Surrogate-model predictions

Calculations on a nearest-neighbor pair of a V_C vacancy and substitutional F on the C sublattice in 3C-SiC with estimated HSE06 yield a charge-conserving binding energy for F_C(+1) + v_C(0) → F_C–v_C(+1) of 1.56 eV.

Calculations on Zn on In's site next to interstitial Co in bixbyite In2O3 with ML-predicted HSE06 yield a pair binding energy at total charge +1 of 1.39 eV.